- V₂CuAu (P4mm), neutral vanadium vacancy, μ_V at the V-rich limit: ML-DFT (r2SCAN) formation energy 1.77 eV
- Sc₄SnGe₃Te₆O₂₆(010) surface (P2₁/c), from the bulk band edges: ML-DFT (r2SCAN) ionization energy 7.09 eV